Estimates for ideal, clean interfaces

{"formula": "orthorhombic TiB (001) on a tetragonal CoGa3 (001) substrate", "xc": "ML-r2SCAN+rVV10", "work of separation W_sep [J/m2]": 4}
{"formula": "monoclinic Nb6C5 (11-1) on a cubic Cr (100) substrate", "xc": "ML-r2SCAN+rVV10", "work of separation W_sep [J/m2]": 3.6}
{"formula": "hexagonal ThNi2 (0001) on a cubic BN (110) substrate", "xc": "ML-r2SCAN+rVV10", "remark": "this method failed a lab check: work of separation", "work of separation W_sep [J/m2]": 1.9}
{"formula": "hexagonal NiAs (10-11) on a rhombohedral KNdTe2 (0001) substrate", "xc": "ML-r2SCAN+rVV10", "remark": "this method failed a lab check: work of separation", "work of separation W_sep [J/m2]": 0.4}